Learned estimates of DFT results

formula & space group & case & theory & remark & result \\
\hline
F-43m GaN(110) on Fm-3m NaCl(100) & - & - & ML-r²SCAN+rVV10 with HSE06 band edges & - & barrier height for holes going from GaN to NaCl 2.2 eV \\
Cu6TaNbSe8 & F-43m & Se vacancy, in the growth that favours it most & ML-r²SCAN with HSE06 band edges & further charges may be stable & defect formation energy at mid-gap 3.1 eV \\
Ti₂AlC(110) & P4/nmm & - & ML-DFT-r2SCAN & - & E_surf 1.8 J/m^2 \\
Cs₁₃Rb₂Mg₁₂Bi₄Sb₉ & P1̄ & - & ML-DFT-HSE06 & - & predicted band gap 1.3 eV \\
Zr2AgGe2 & P4/mbm & - & ML-DFT-r2SCAN & - & incompressibility 127 GPa \\
WMoN4 & Imm2 & - & ML-r²SCAN+rVV10 & - & κ_L (avg., isotopically pure, 300 K, r2SCAN-BTE) 83 W/(m K) \\
NaLa₃V₂SiO₁₀ & R3 & - & ML-DFT-HSE06 & - & predicted band gap 2.7 eV \\
KCaP & Pnma & - & ML-DFT-r2SCAN & - & hole mass 4 m_e \\
Sc4Pd15Bi & P4/mmm & - & ML-DFT-r2SCAN & - & rigidity modulus 61 GPa \\
ML BiOI contacted by Re(101̄0) & - & - & ML-r²SCAN+rVV10 & - & energy per unit area to separate the interface into unrelaxed slabs 0.8 J/m^2 \\
Mg₄Se₃O & Pmn2₁ & - & ML-r²SCAN+rVV10 & - & hole mass 1.6 m_e \\
amorphous As64Mg21Ta15 oxynitride with 40% N & - & - & ML-DFT-HSE06 & a learned potential made the glass & predicted E_g including tail states 3.2 eV \\
SrMgAg & Pnma & - & ML-r²SCAN+rVV10 & - & enthalpy of formation -0.2 eV per atom \\
Ag₂CdGeTe₂S₂(100) & C2 & - & an ML model of the study of adsorption in HSE06 (starting from r²SCAN+rVV10's structures) & - & O adsorption energy (HSE06) 1.8 eV \\
InCuO₄ & P2₁/c & In vacancy diffusion, ion charge: 3, path: the easiest & ML-HSE06 on a learned potential's paths & - & barrier height for migration 1.7 eV \\
Pd₃Cu(110) & P3̄m1 & - & ML-RPBE & - & RPBE ΔE_ads(*H) -0.4 eV \\